Approximate values: calculated results with some random noise added.

The approximate HSE06 prediction for the impurity transfer energy from bulk GaN to bulk In₀.₂₅Ga₀.₇₅N of the Se-on-N substitutional defect at the interface of In₀.₂₅Ga₀.₇₅N on (0001)-oriented GaN (2.85×10¹⁴ per cm²) is -0.28 eV.
For the (0/+) defect level above the top of the valence band for a nearest-neighbor F(O)–Y(Hf) pair in Hf1 O4 Zr1 (Pc, No. 7, an ordered alloy), the approximate r2SCAN value is -0.19 eV.
Using approximate r2SCAN, we find that the (0/2+) defect level above the top of the valence band for a nearest-neighbor Si(Y)–Zr(Y) pair in bixbyite Y₂O₃ is about 3.83 eV.
The approximate PBE0 data give the (0/+) defect level above the top of the valence band for a nearest-neighbor N(O)–Hᵢ pair in rutile GeO₂ as about 1.05 eV.
According to approximate HSE06, the migration energy (E_m) for three-dimensional transport for Ni migration by the interstitial mechanism in Y2O3 (Ia-3, bixbyite, charge +2, unpaired electrons: 2) equals 1.16 eV.
Approximate HSE06 | interfacial Fe occupying Al or Ga lattice sites in the Al₀.₂₅Ga₀.₇₅As/GaAs(001) heterostructure (1.56×10¹⁴ per cm²) | ΔE_seg (Al₀.₂₅Ga₀.₇₅As bulk → interface) | about -0.06 eV
Applied to a nearest-neighbor Pt(Si)–Zn(Si) pair in diamond cubic Si (Fd3̄m, No. 227), approximate HSE06 gives the association energy (neutral pair from neutral constituents, positive if bound) as 2.0 eV.
The approximate r2SCAN prediction for the impurity energy at the interface relative to the Ge interior of Sn_Ge or Sn_Si at the Ge/Si(001) interface (0.84×10¹⁴ per cm²) is about 0.00 eV.
Here the E_c(Sb₂Te₃) - E_c(MoSe₂) for the R3̄m antimony telluride (0001)/P6₃/mmc molybdenum diselenide (0001) interface is given by approximate r2SCAN+rVV10 with HSE06 band edges as about -0.42 eV.
